formula, symmetry, system, theory, surface formation energy [J m-2]
ScPtGa2(110) surface, Imm2, -, ML-DFT-r2SCAN, 1.43
Gd4Hf3O12(010) surface, P-1, -, ML-DFT-r2SCAN, 1.21
Ba2MgSc6O12, R-3c, (0001) surface, ML-DFT-r2SCAN, 1.19
LiAlCl4(213) surface, I-4, -, ML-DFT-r2SCAN, 0.17
Zr2PGa3(21-30) surface, P6_3/mmc, -, ML-DFT-r2SCAN, 1.23
Y2Rh3AuHg2(001) surface, Cm, -, ML-DFT-r2SCAN, 1.19
GdTa2Ni14SbPt5, R-3, (10-14) surface, ML-DFT-r2SCAN, 2.06
La4PoSe3(01-15) surface, R-3m, -, ML-DFT-r2SCAN, 0.64